Predictions of a model fitted to DFT for materials that may not exist (not first-principles results):

Within ML-r2SCAN, amorphous Ta92Zr5Al3 oxide (remark: a learned potential made the glass) is found to have a static relative permittivity of 19. Within ML-r2SCAN, amorphous Al53Lu47 oxide (remark: a learned potential made the glass) is found to have a static relative permittivity of 12. amorphous Zr65Pd22Ge13 oxynitride with 45% N was studied in ML-r2SCAN (remark: a learned potential made the glass), where its static relative permittivity equals 25. a-B44Ge13Te33Se10 was studied in ML-r2SCAN (remark: a learned potential made the glass), where its static relative permittivity equals 15.